Surrogate-model predictions for materials that may not exist (not simulated directly)

CaYHf8C3N7 (space group P2/m), (001) surface by ML-RPBE -> adsorption energy of atomic oxygen at the GGA-RPBE level -0.35 eV
monolayer HfSe2 on Ni(111) by ML-r2SCAN+rVV10 -> work of separation without relaxation 1.13 J/m^2